Estimates from a network trained on simulations (not calculations)

We ran ML-r2SCAN+rVV10 on Cs2Ga2Te5 (C2/c, No. 15) and found that its predicted E_gap is 1.45 eV.